Surrogate-model predictions

Crystal, Space group, Case, Theory, Remark, Result
low quartz (SiO2), -, gallium–tin complex (Ga_Si–Sn_Si), ML-estimated HSE06, shallow levels aren't counted, (-/0) charge transition level above the VBM 1.58 eV
m-HfO2, -, carbon–indium complex (C_Hf–In_Hf), ML-HSE06, shallow levels aren't counted, (-/0) charge transition level above the VBM 1.16 eV
monoclinic Ga2O3, -, lithium–vacancy complex (Li_Ga–V_Ga), surrogate HSE06, shallow levels aren't counted, (3-/2-) charge transition level above the VBM 2.31 eV
diamond cubic Si, "Fd-3m, No. 227", complex of bismuth at a substitutional site and vanadium at a substitutional site, surrogate HSE06, shallow levels aren't counted, (+/2+) charge transition level above the VBM 0.17 eV